# Approximate values from a learned model for possibly hypothetical materials (not simulated directly)

At the ML-r²SCAN+rVV10 level, amorphous Ge77Al19Si4 oxide (remark: a learned potential made the glass) shows a Young's modulus of 53 GPa.
At the ML-r²SCAN+rVV10 level, amorphous Si₀.₅₈Al₀.₃Sr₀.₁₂O₁.₇₃ (remark: a learned potential made the glass) shows a Young's modulus of 74 GPa.
According to ML-r²SCAN+rVV10, amorphous In₀.₂₅Ge₀.₁₇Si₀.₅Te₀.₀₈ (remark: a learned potential made the glass) has a Young's modulus of 71 GPa.
At the ML-r²SCAN+rVV10 level, amorphous Zr₀.₃₁Si₀.₁₈Sb₀.₂₁Se₀.₃ (remark: a learned potential made the glass) shows a Young's modulus of 60 GPa.
At the ML-r²SCAN+rVV10 level, amorphous Zn₀.₇₇Si₀.₀₉Al₀.₀₈Ga₀.₀₆O₁.₁₆ (remark: a learned potential made the glass) shows a Young's modulus of 91 GPa.
At the ML-r²SCAN+rVV10 level, amorphous Sb35Ga22Se34Te9 (remark: a learned potential made the glass) shows a Young's modulus of 31.0 GPa.
At the ML-r²SCAN level, amorphous Fe₀.₉Si₀.₀₃B₀.₀₇ (remark: a learned potential made the glass; the modulus is about 15% above a fully relaxed glass's) shows a Young's modulus of 151 GPa.
According to ML-r²SCAN+rVV10, amorphous SiTaLaOxNy (Si:Ta:La = 85:10:5, O:N = 39:61) (remark: a learned potential made the glass) has a Young's modulus of 165 GPa.